Estimated by a model fitted to DFT

1. zinc-blende SiGe in F-43m, O on Si's site next to interstitial C, an ordered alloy: ML-DFT-HSE06 (remark: shallow levels aren't counted) acceptor ionization energy (0/-) 0.98 eV
2. monoclinic hafnium zirconate in Pc, No. 7, aluminum–indium complex ($\mathrm{Al_{Hf}}$–$\mathrm{In_{Hf}}$), alloy in an ordered configuration: ML-DFT-HSE06 (remark: shallow levels aren't counted) transition level (0/2-) above E$_v$ 1.48 eV
3. 4H-carborundum, chlorine–lithium complex ($\mathrm{Cl_{i}}$–$\mathrm{Li_{i}}$): ML-DFT-HSE06 (remark: shallow levels aren't counted) transition level (2+/0) above E$_v$ 1.9 eV
4. cadmium(II) telluride, scandium–tin complex ($\mathrm{Sc_{Cd}}$–$\mathrm{Sn_{Cd}}$): ML-DFT-HSE06 (remark: shallow levels aren't counted) transition level (3+/+) above E$_v$ 0.62 eV
5. cubic diindium trioxide, beryllium–molybdenum complex ($\mathrm{Be_{In}}$–$\mathrm{Mo_{In}}$): surrogate DFT-HSE06 (remark: shallow levels aren't counted) double donor level (2+/+) above E$_v$ 2.06 eV
6. gallium monoarsenide, sodium–silicon complex ($\mathrm{Na_{Ga}}$–$\mathrm{Si_{As}}$): ML-estimated DFT-HSE06 (remark: shallow levels aren't counted) triple acceptor level (2-/3-) above E$_v$ 1.2 eV
7. α-aluminum(III) oxide in R$\bar{3}$c, No. 167, beryllium–titanium complex ($\mathrm{Be_{Al}}$–$\mathrm{Ti_{Al}}$): ML-predicted DFT-HSE06 (remark: shallow levels aren't counted) double acceptor level (-/2-) above E$_v$ 6.82 eV
8. zinc monoselenide, iron–tin complex ($\mathrm{Fe_{Zn}}$–$\mathrm{Sn_{Zn}}$): surrogate DFT-HSE06 (remark: shallow levels aren't counted) transition level (2+/0) above E$_v$ 1.59 eV
9. m-hafnium(IV) oxide, strontium–manganese complex ($\mathrm{Sr_{Hf}}$–$\mathrm{Mn_{i}}$): ML-DFT-HSE06 (remark: shallow levels aren't counted) acceptor ionization energy (0/-) 3.24 eV
10. aluminium nitride, sulfur–nickel complex ($\mathrm{S_{N}}$–$\mathrm{Ni_{i}}$): ML-predicted DFT-HSE06 (remark: shallow levels aren't counted) double donor level (2+/+) above E$_v$ 1.84 eV
11. tetragonal hafnium(IV) silicate in I4$_1$/amd, No. 141, iron–sodium complex ($\mathrm{Fe_{Hf}}$–$\mathrm{Na_{i}}$): ML-predicted DFT-HSE06 (remark: shallow levels aren't counted) transition level (-/3-) above E$_v$ 6.95 eV
12. hexagonal La2O3 in P-3m1, Mo on La's site next to interstitial Cl: ML-DFT-HSE06 (remark: shallow levels aren't counted) triple acceptor level (2-/3-) above E$_v$ 4.89 eV
13. alpha-quartz germanium(IV) oxide, aluminum–manganese complex ($\mathrm{Al_{Ge}}$–$\mathrm{Mn_{Ge}}$): ML-predicted DFT-HSE06 (remark: shallow levels aren't counted) double acceptor level (-/2-) above E$_v$ 4.79 eV
14. cubic yttrium sesquioxide in Ia$\bar{3}$, No. 206, carbon–lithium complex ($\mathrm{C_{O}}$–$\mathrm{Li_{i}}$): ML-DFT-HSE06 (remark: shallow levels aren't counted) donor level (+/0) above E$_v$ 2.95 eV
15. cuprite (red copper oxide), lanthanum–oxygen complex ($\mathrm{La_{Cu}}$–$\mathrm{O_{Cu}}$): surrogate DFT-HSE06 (remark: shallow levels aren't counted) donor level (+/0) above E$_v$ 1.53 eV
16. beta-gallium sesquioxide, lanthanum–rhenium complex ($\mathrm{La_{Ga}}$–$\mathrm{Re_{Ga}}$): ML-DFT-HSE06 (remark: shallow levels aren't counted) donor level (+/0) above E$_v$ 3.55 eV
17. elemental silicon, platinum–manganese complex ($\mathrm{Pt_{Si}}$–$\mathrm{Mn_{i}}$): ML-predicted DFT-HSE06 (remark: shallow levels aren't counted) acceptor ionization energy (0/-) 0.95 eV
18. tetragonal tin(II) oxide, copper–germanium complex ($\mathrm{Cu_{Sn}}$–$\mathrm{Ge_{Sn}}$): ML-predicted DFT-HSE06 (remark: shallow levels aren't counted) acceptor ionization energy (0/-) 0.29 eV
19. beta-trisilicon tetranitride, tin–vacancy complex ($\mathrm{Sn_{Si}}$–$\mathrm{V_{Si}}$): estimated DFT-HSE06 (remark: shallow levels aren't counted) triple acceptor level (2-/3-) above E$_v$ 3.24 eV
20. low quartz (silicon(IV) oxide), beryllium–carbon complex ($\mathrm{Be_{Si}}$–$\mathrm{C_{O}}$): estimated DFT-HSE06 (remark: shallow levels aren't counted) double acceptor level (-/2-) above E$_v$ 5.84 eV
21. h-BN in P63/mmc, Ti on B's site next to Ti on B's site: ML-estimated DFT-HSE06 (remark: shallow levels aren't counted) double acceptor level (-/2-) above E$_v$ 5.4 eV
22. zinc-blende AlAs in F-43m, interstitial F next to interstitial Ni: ML-predicted DFT-HSE06 (remark: shallow levels aren't counted) donor level (+/0) above E$_v$ 0.62 eV
23. m-zirconium(IV) oxide, tin–tungsten complex ($\mathrm{Sn_{Zr}}$–$\mathrm{W_{Zr}}$): estimated DFT-HSE06 (remark: shallow levels aren't counted) donor level (+/0) above E$_v$ 3.57 eV
24. 2H-tungsten(IV) selenide, sodium–cobalt complex ($\mathrm{Na_{W}}$–$\mathrm{Co_{i}}$): ML-predicted DFT-HSE06 (remark: shallow levels aren't counted) triple acceptor level (2-/3-) above E$_v$ 1.41 eV
25. wurtzite ZnO in P63mc, Cu on Zn's site next to Cu on Zn's site: surrogate DFT-HSE06 (remark: shallow levels aren't counted) donor level (+/0) above E$_v$ 0.23 eV
26. rutile tin(IV) oxide in P4$_2$/mnm, No. 136, aluminum–carbon complex ($\mathrm{Al_{Sn}}$–$\mathrm{C_{O}}$): ML-predicted DFT-HSE06 (remark: shallow levels aren't counted) transition level (5+/3+) above E$_v$ 1.67 eV
27. 2H-tungsten(IV) sulfide, zirconium–lithium complex ($\mathrm{Zr_{W}}$–$\mathrm{Li_{i}}$): ML-estimated DFT-HSE06 (remark: shallow levels aren't counted) acceptor ionization energy (0/-) 0.07 eV
28. gallium mononitride, silver–silicon complex ($\mathrm{Ag_{Ga}}$–$\mathrm{Si_{Ga}}$): estimated DFT-HSE06 (remark: shallow levels aren't counted) acceptor ionization energy (0/-) 1.25 eV
29. magnesium monoxide, chlorine–potassium complex ($\mathrm{Cl_{O}}$–$\mathrm{K_{Mg}}$): ML-estimated DFT-HSE06 (remark: shallow levels aren't counted) double donor level (2+/+) above E$_v$ 0.27 eV
30. wurtzite beryllium monoxide in P6$_3$mc, No. 186, arsenic–silicon complex ($\mathrm{As_{O}}$–$\mathrm{Si_{Be}}$): estimated DFT-HSE06 (remark: shallow levels aren't counted) transition level (4+/3+) above E$_v$ 0.48 eV
31. cubic Sc2O3 in Ia-3, interstitial Cu next to interstitial F: estimated DFT-HSE06 (remark: shallow levels aren't counted) transition level (0/2-) above E$_v$ 5.28 eV
32. diamond (carbon), gallium–cobalt complex ($\mathrm{Ga_{C}}$–$\mathrm{Co_{i}}$): ML-DFT-HSE06 (remark: shallow levels aren't counted) acceptor ionization energy (0/-) 4.99 eV